indium hafnium sulfide InHf5S8 (space group C2/m) / ML-r²SCAN / incompressibility: 60 GPa
silver scandium oxide AgScO2 (space group I-42m), Ag interstitial migration, ion charge: 1, path: the easiest / ML-HSE06 on a learned potential's paths / E_m: 0.11 eV
a-(ZnO)0.794(SiO2)0.148(Nb2O5)0.058 / ML-r2SCAN+rVV10 (remark: a learned potential made the glass) / density: 5.00 g/cm³
scandium technetium carbide ScTcC (space group R-3m) / ML-r²SCAN / predicted bandgap: 0.00 eV